Machine-learning estimates, not calculations

At the ML-estimated r2SCAN level, diffusion of the Cl(O)-V(O) complex in magnesium monoxide (MgO) (q = +3) shows a migration barrier of 2.33 eV. According to ML-estimated HSE06, the Ga(Ge)–Ag(Ge) pair in germanium (Ge) has an association energy (positive = bound) for neutral defects of 0.55 eV. At the estimated HSE06 level, the Mn(i)–Te(C) pair in 4H-carborundum (space group P63mc, hexagonal) (remark: shallow levels aren't counted) shows an acceptor level (-1/0) below Ec of 0.02 eV. At the surrogate HSE06 level, the Li(i)–N(Si) pair in zincblende GeSi (ordered alloy structure) (remark: shallow levels aren't counted) shows a donor level (0/+1) above Ev of 0.04 eV.